Rough figures, taken from calculations and perturbed at random

* 4H-SiC, 1NN complex of an interstitial N atom with P at a site normally held by Si: approximate HSE06 (remark: N_i can rearrange into a lower defect) binding energy at E_F = mid-gap 0.35 eV
* HfZrO4 [Pc], Sc substituting for Hf next to an extra, interstitial H atom, an ordered alloy: approximate HSE06 binding energy of the +1 complex 0.28 eV
* w-AlN, Li_Al substitution next to Y on the Al site: approximate HSE06 charge-neutral pair binding energy 0.41 eV